Surrogate-model predictions

MgO (Fm-3m), single Cl interstitial directly beside interstitial Cr by ML-predicted HSE06 (remark: shallow levels aren't counted) → (0/-1) level measured from the valence band maximum 5.48 eV
monoclinic HfO2, one Sr atom in place of a host Hf atom and the Be_Hf substitutional defect side by side by ML-estimated HSE06 (remark: shallow levels aren't counted) → position of the +1/0 level above the VBM 0.54 eV
anatase TiO2, complex of one Mn atom in place of a host Ti atom and the V_Ti defect at nearest-neighbour separation by ML-HSE06 → complex binding energy for total charge -4 0.16 eV
wurtzite GaN, N vacancy directly beside the Ag-on-Ga substitution by ML-predicted HSE06 → stabilization energy of the pair in Ag_Ga(-2) + v_N(+1) → Ag_Ga–v_N(-1) 2.43 eV
zinc-blende GaAs, K interstitial beside P in place of one As atom by surrogate HSE06 → stabilization energy of the pair in P_As(0) + K_i(+1) → P_As–K_i(+1) -0.01 eV
Ga2O3, substitutional Br on the O sublattice diffusing with a O vacancy in the +1 charge state, β-phase by ML-r2SCAN → migration enthalpy 3.59 eV
low quartz (SiO2), nearest-neighbor pair of substitutional Sr on the Si sublattice and C in place of one Si atom by ML-estimated HSE06 (remark: shallow levels aren't counted) → position of the 0/-1 level above the VBM 2.54 eV
alpha-Al2O3, C replacing an O atom next to Ni in place of one Al atom by surrogate HSE06 → binding energy (positive if they attract) (C_O(+3) + Ni_Al(-1) → C_O–Ni_Al(+2)) 3.34 eV
4H-SiC (P63mc), Cl_C-F_Si pair by ML-estimated HSE06 → binding energy (positive if they attract) (Fermi level at the valence band's top) -0.17 eV
wurtzite ZnO, Lu on Zn's site next to interstitial Zn by ML-HSE06 (remark: shallow levels aren't counted) → transition level above valence band (+3/+1) 2.21 eV
HfZrO4 (Pc), phosphorus in place of one oxygen atom next to a vacant zirconium site, an ordered alloy by estimated HSE06 (remark: shallow levels aren't counted) → (+3/+1) level measured from the valence band maximum 2.6 eV
cubic BAs (F-43m), boron vacancy next to an iron atom at an interstitial site by estimated HSE06 → pair binding energy (v_B(0) + Fe_i(+1) → v_B–Fe_i(+1)) 2.03 eV